Estimates, from a fitted model

For each compound: ML-estimated volume per atom V₀ [Å³ per atom]; ML-estimated melting point [K]; ML-estimated Debye temperature [K]
Y2TiPtO7 | 11.84 2055 460
Ta3SN | 14.57 2353 320
Cs2KFeC6O6 | 18.07 909 270
Zr2TeN2 | 16.69 2290 390
MgH4Hf6I2O2 | 15.20 1676 270
CeCuRh | 18.20 1185 200
BaSe1.5S0.5O3 | 19.14 976 220
RbKSeO4 | 18.24 936 250
KP2HF12 | 13.46 322 220
KRb0.6Cs0.4ZnO2 | 19.00 1115 260
BaSi2H2O6 | 12.11 1124 390
YHo3S6 | 22.6 1860 290
Rb4Zr3Te9 | 36.8 1154 140
La2Se3O12 | 14.86 1054 310
Y3Ir2 (P4/mbm) | 23.0 1691 210
monoclinic AsIO2F8 (P21/c) | 14.92 326 190
monoclinic GaO2ClF6 (P2/c) | 13.92 327 240
SbSe0.7Te0.3OCl9 | 27.6 324 140
AlS2NO4 | 15.50 711 370
Na2H2SeO5 | 12.36 661 340
Cu0.0075Ag0.0225As1.94Se2.94 | 26.0 645 180
KNiBr3 | 27.5 907 160
LiVLa2O6 | 12.35 1714 400
NdAs2BrO4 | 16.51 1079 310